TmAlSi (space group #63) by ML-r²SCAN -> bulk modulus B_0 96 GPa
a-W-Hf-Al-O (cation ratio W:Hf:Al = 73:15:12) by ML-r2SCAN with HSE06's shift (remark: a learned potential made the glass; this method failed a lab check) -> estimated Tauc-plot optical bandgap 4.15 eV
LiAgFe2S4 (space group #7) by ML-r2SCANh -> static ε_r 9.8
1L MoSSe (S side down)/Ti(10-11) interface by ML-r2SCAN+rVV10 -> unrelaxed W_sep 4.20 J m-2
Si0.09375Ge0.8125Sn0.09375/Si0.25Ge0.75 heterojunction, (001) orientation, at the in-plane lattice constant of Si0.25Ge0.75 by ML-HSE06 + SOC (remark: this method failed a lab check) -> valence band lineup (Si0.09375Ge0.8125Sn0.09375 measured from Si0.25Ge0.75) 0.36 eV
MgZrF6 (space group #148) by ML-r2SCAN+U -> E_f -3.89 eV per atom
Ca2Ge(100) [Pnma]/SnO2(110) [P42/mnm] junction by ML-r2SCAN+rVV10 with HSE06 band edges -> valence band lineup (Ca2Ge measured from SnO2) 3.58 eV
FrPb(BF4)Cl2 (space group #115) by ML-r²SCAN -> m_e* 0.80 m_e